Estimated by a model fitted to DFT

α-quartz SiO2, 1NN complex of one Na atom in an interstitial position with F substituting for O by surrogate HSE06 (remark: shallow levels aren't counted) => transition level above valence band (+2/0) 3.79 eV
zinc-blende ZnS (F-43m), Na occupying one Zn site adjacent to Al at a site normally held by Zn by ML-predicted HSE06 => E_B (neutral) 3.89 eV
monoclinic Ga2O3, C on Ga's site next to Li on Ga's site by estimated HSE06 (remark: shallow levels aren't counted) => transition level for +1/0 relative to the VBM 1.23 eV
hexagonal La2O3, P_O-C_i complex by ML-HSE06 => charge-conserving binding energy for P_O(-1) + C_i(+4) → P_O–C_i(+3) 2.31 eV
wurtzite GaN, complex of potassium on the gallium site and a copper atom at an interstitial site by ML-HSE06 => binding energy with the Fermi level at the valence band's top 0.39 eV
monoclinic ZrO2, first-neighbour pair formed by the K interstitial and W on the Zr sublattice by ML-estimated HSE06 (remark: shallow levels aren't counted) => +1/0 level below the conduction band minimum 0.71 eV
rhombohedral LaAlO3, C substituting for O immediately neighbouring Ba on the La sublattice by ML-estimated HSE06 (remark: shallow levels aren't counted) => transition level for +5/+3 relative to the VBM 2.04 eV
monoclinic HfO2 (P21/c), Al on Hf's site next to P on O's site by ML-HSE06 => pair binding energy for a Fermi level at the host's own trapped hole's level 2.63 eV